Learned estimates of DFT results for materials that may not exist (not simulated directly)

silver(I) hexafluorophosphate (AgPF6) (R-3)
functional: ML-DFT-r2SCAN
E_form: -2.47 eV/atom

TiCu/AlGaN2(000-1) contact
functional: ML-r²SCAN with HSE06 band edges
remark: this method failed a lab check
electron Schottky barrier: 1.27 eV